Estimates, from a fitted model

compound | ML-estimated band gap [electron volts]
Fe0.4Al0.6Mn1.9O4: 1.84
CaHo2S4: 2.87
DyAl0.2Ga0.8O3: 5.31
BiI0.67Br0.33: 0.16
Dy2In3AsP4: 1.05
Ni(Bi19Te29)2: 0.18
Rb0.75K0.25F: 10.01
Na2Mg2V3NO9: 2.33